Rough figures, taken from calculations and perturbed at random

| compound | space group | system | method | remark | result |
|---|---|---|---|---|---|
| gallium nitride | - | Si_Ga-F_i complex | approximate HSE06 | F_i can rearrange into a lower defect | binding energy (positive if they attract) (Si_Ga(+1) + F_i(-1) → Si_Ga–F_i(0)) 0.35 eV |
| α-quartz SiO2 | P3221 | C on Si's site next to Mg on Si's site | approximate HSE06 | C_Si–Mg_Si(+2) can rearrange into a lower defect; the host may rearrange around C_Si–Mg_Si(+2); C_Si–Mg_Si can rearrange into a lower defect; the host may rearrange around Mg_Si(+1); a lower state of Mg_Si(+1) may be missing | binding energy (positive if they attract) (C_Si(+1) + Mg_Si(+1) → C_Si–Mg_Si(+2)) 1.11 eV |
| alpha-Al2O3 | R-3c | Ge on Al's site next to Ti on Al's site | approximate HSE06 | some electrons of Ge_Al(-3) may be the host's own | binding energy (positive if they attract) (Fermi level at the conduction band's bottom) -0.57 eV |
| rutile SnO2 | P42/mnm | F on O's site next to Ta on Sn's site | approximate HSE06 | - | binding energy (positive if they attract) (Fermi level at the valence band's top) -0.86 eV |
| zinc-blende ZnS | F-43m | Ag on Zn's site next to Na on Zn's site | approximate HSE06 | - | binding energy (positive if they attract) (between neutral defects) 0.47 eV |
| wurtzite AlN | P63mc | C on N's site next to interstitial H | approximate HSE06 | - | binding energy (positive if they attract) (C_N(0) + H_i(+1) → C_N–H_i(+1)) 1.25 eV |
| magnesium oxide | - | Ga_Mg-V_O complex | approximate HSE06 | - | binding energy (positive if they attract) (Ga_Mg(+1) + v_O(0) → Ga_Mg–v_O(+1)) 0.82 eV |
| monoclinic zirconia | - | Si_Zr-Sr_Zr complex | approximate HSE06 | - | binding energy (positive if they attract) (Si_Zr(0) + Sr_Zr(-2) → Si_Zr–Sr_Zr(-2)) 1.02 eV |
| cubic yttrium oxide | - | N_O-V_O complex | approximate HSE06 | N_O–v_O(+5) may not be converged | binding energy (positive if they attract) (N_O(+3) + v_O(+2) → N_O–v_O(+5)) -1.07 eV |
| IGZO | P2/m | Zn_Ga-V_In complex, alloy in an ordered configuration | approximate HSE06 | Zn_Ga–v_In(0) can rearrange into a lower defect; the host may rearrange around Zn_Ga–v_In(0); Zn_Ga–v_In can rearrange into a lower defect; the host may rearrange around v_In(0) | binding energy (positive if they attract) (between neutral defects) 0.75 eV |
| β-silicon nitride | - | Al_Si-Ti_Si complex | approximate HSE06 | - | binding energy (positive if they attract) (Al_Si(0) + Ti_Si(0) → Al_Si–Ti_Si(0)) -0.3 eV |
| zinc-blende GaAs | F-43m | Cu on Ga's site next to N on As's site | approximate HSE06 | - | binding energy (positive if they attract) (Cu_Ga(-1) + N_As(0) → Cu_Ga–N_As(-1)) 0.32 eV |